Rough figures, taken from calculations and perturbed at random

compound & space group & case & functional & remark & result \\
\hline
hafnia (HfO$_2$) & #29 & complex formed by a Si atom occupying a Hf lattice site and a N atom occupying an O lattice site ($\mathrm{Si_{Hf}}$–$\mathrm{N_{O}}$) & approximate HSE06 & - & E$_b$ (energy cost of separating the pair) for neutral defects 1.23 eV \\
4H-SiC & P63mc & Ga on Si's site next to a vacancy of Si & approximate HSE06 & Ga_Si–v_Si can rearrange into a lower defect; v_Si can rearrange into a lower defect & E$_b$ (energy cost of separating the pair) for $\mathrm{Ga_{Si}}^{-}$ + $\mathrm{v_{Si}}^{-}$ -> ($\mathrm{Ga_{Si}}$-$\mathrm{v_{Si}}$)$^{2-}$ -0.62 eV \\
gallium(III) nitride (GaN) & - & complex formed by a Sc atom occupying a Ga lattice site and a C atom occupying a Ga lattice site ($\mathrm{Sc_{Ga}}$–$\mathrm{C_{Ga}}$) & approximate HSE06 & - & E$_b$ (energy cost of separating the pair) for $\mathrm{C_{Ga}}^{+}$ + $\mathrm{Sc_{Ga}}^{0}$ + e⁻ -> ($\mathrm{C_{Ga}}$-$\mathrm{Sc_{Ga}}$)$^{0}$ 0.03 eV \\